Machine-learning estimates, not calculations

According to ML-estimated r2SCAN+rVV10, a TiSi₂(001) [Fddd]/CaCN₂(01-12) [R-3m] junction (remark: this method failed a lab check: work of separation) has a work per unit area to separate the interface into two free surfaces of 0.8 J m⁻². At the ML-estimated r2SCAN+rVV10 level, a Ti₃O(10-10) [P-31c]/TiSi(210) [Pnma] junction shows a work per unit area to separate the interface into two free surfaces of 3.2 J m⁻². At the ML-estimated r2SCAN+rVV10 level, a NiSb₂(010) [Pnnm]/SrAg₅(11-21) [P6/mmm] junction shows a work per unit area to separate the interface into two free surfaces of 1.5 J m⁻². According to ML-estimated r2SCAN+rVV10, a NiS(11-20) [R3m]/Mg₂NF(101) [I4₁/amd] junction (remark: this method failed a lab check: work of separation) has a work per unit area to separate the interface into two free surfaces of 1.2 J m⁻². At the ML-estimated r2SCAN+rVV10 level, an YPt₂(110) [Fd-3m]/Mo(110) [Im-3m] junction shows a work per unit area to separate the interface into two free surfaces of 4.1 J m⁻². At the ML-estimated r2SCAN+rVV10 level, a CaAgAs(10-10) [P-62m]/MgCl₂(0001) [P-3m1] junction shows a work per unit area to separate the interface into two free surfaces of 0.3 J m⁻². According to ML-estimated r2SCAN+rVV10, P3121 IrGe4(10-10) on I4/mcm Cr5B3(112) has a work per unit area to separate the interface into two free surfaces of 4.1 J m⁻². According to ML-estimated r2SCAN+rVV10, Be(0001) on ZrO₂(001) (baddeleyite type) (remark: this method failed a lab check: a work of adhesion's change between two substrates) has a reversible work per unit area to separate the interface into two free surfaces of 1.6 J m⁻². According to ML-estimated r2SCAN+rVV10, a BaHI(001) [P4/nmm]/PbTe(110) [Fm-3m] junction has a work per unit area to separate the interface into two free surfaces of 0.2 J m⁻². According to ML-estimated r2SCAN+rVV10, W(110) on calcite-type CaCO₃(10−14) (remark: this method failed a lab check: a work of adhesion's change between two substrates) has a reversible work per unit area to separate the interface into two free surfaces of 0.9 J m⁻². At the ML-estimated r2SCAN+rVV10 level, a TaN(10-10) [P-62m]/Pt₃Ge₂(101) [Pnma] junction shows a work per unit area to separate the interface into two free surfaces of 3.1 J m⁻². According to ML-estimated r2SCAN+rVV10, La(111) on cubic perovskite-type KMgF₃(110) (remark: this method failed a lab check: a work of adhesion's change between two substrates) has a reversible work per unit area to separate the interface into two free surfaces of 0.7 J m⁻². At the ML-estimated r2SCAN+rVV10 level, Pm-3m TbHg(110) on P-3m1 ZrTe2(0001) shows a work per unit area to separate the interface into two free surfaces of 1.3 J m⁻². According to ML-estimated r2SCAN+rVV10, Im-3m Nb(110) on I-43m Pd16S7(110) has a work per unit area to separate the interface into two free surfaces of 4.2 J m⁻². According to ML-estimated r2SCAN+rVV10, a RuAl(100) [Pm-3m]/YCo₅(0001) [P6/mmm] junction has a work per unit area to separate the interface into two free surfaces of 4.5 J m⁻². At the ML-estimated r2SCAN+rVV10 level, an Au(100) [Fm-3m]/As₂SO₆(001) [P2₁2₁2] junction (remark: this method failed a lab check: work of separation) shows a work per unit area to separate the interface into two free surfaces of 0.4 J m⁻². According to ML-estimated r2SCAN+rVV10, a HfRu(111) [Pm-3m]/PdCoO₂(0001) [R-3m] junction has a work per unit area to separate the interface into two free surfaces of 4.9 J m⁻². According to ML-estimated r2SCAN+rVV10, P-3m1 ZrS2(0001) on P4/nmm NaMgAs(001) has a work per unit area to separate the interface into two free surfaces of 0.5 J m⁻². At the ML-estimated r2SCAN+rVV10 level, a Ca₂SnO₄(010) [Pbam]/K₂PdCl₆(111) [Fm-3m] junction shows a work per unit area to separate the interface into two free surfaces of 0.8 J m⁻². At the ML-estimated r2SCAN+rVV10 level, Fd-3m SrPd2(110) on Pbam Bi2Al4O9(010) (remark: this method failed a lab check: work of separation) shows a work per unit area to separate the interface into two free surfaces of 1.9 J m⁻². According to ML-estimated r2SCAN+rVV10, P4mm PbTiO3(100) on Fm-3m Na2Se(111) has a work per unit area to separate the interface into two free surfaces of 0.9 J m⁻². At the ML-estimated r2SCAN+rVV10 level, a Ta₂C(0001) [P-3m1]/NbGe₂(0001) [P6₂22] junction shows a work per unit area to separate the interface into two free surfaces of 4.7 J m⁻². At the ML-estimated r2SCAN+rVV10 level, a Sc₂O₂S(0001) [P6₃/mmc]/LaP(100) [Fm-3m] junction shows a work per unit area to separate the interface into two free surfaces of 0.7 J m⁻². According to ML-estimated r2SCAN+rVV10, Pm-3n V3Ge(100) on F-43m ScAuSn(100) (remark: this method failed a lab check: work of separation) has a work per unit area to separate the interface into two free surfaces of 2.9 J m⁻². At the ML-estimated r2SCAN+rVV10 level, a Pd₃S(001) [Cmcm]/CoPt(001) [P4/mmm] junction shows a work per unit area to separate the interface into two free surfaces of 3.6 J m⁻². According to ML-estimated r2SCAN+rVV10, a TaP(001) [I4₁md]/SrMg₂Sb₂(0001) [P-3m1] junction (remark: this method failed a lab check: work of separation) has a work per unit area to separate the interface into two free surfaces of 2 J m⁻². At the ML-estimated r2SCAN+rVV10 level, a Co₂Si(101) [Pnma]/IrGe(101) [Pnma] junction shows a work per unit area to separate the interface into two free surfaces of 4.8 J m⁻². At the ML-estimated r2SCAN+rVV10 level, Fm-3m Co2FeAl(111) on Fd-3m Ge(100) (remark: this method failed a lab check: work of separation) shows a work per unit area to separate the interface into two free surfaces of 3.5 J m⁻². According to ML-estimated r2SCAN+rVV10, a La₂Pd₂O₅(110) [P4₂/m]/MgAl₂O₄(111) [Fd-3m] junction has a work per unit area to separate the interface into two free surfaces of 2.9 J m⁻². According to ML-estimated r2SCAN+rVV10, a CaCO₃(0001) [R-3c]/SiO₂(101) [P4₁2₁2] junction has a work per unit area to separate the interface into two free surfaces of 2.5 J m⁻². According to ML-estimated r2SCAN+rVV10, a Pt(110) [Fm-3m]/ZrO₂(001) [P4₂/nmc] junction (remark: this method failed a lab check: work of separation) has a work per unit area to separate the interface into two free surfaces of 1.5 J m⁻². According to ML-estimated r2SCAN+rVV10, a MoN(10-10) [P6₃mc]/GaAs(100) [F-43m] junction (remark: this method failed a lab check: work of separation) has a work per unit area to separate the interface into two free surfaces of 2 J m⁻².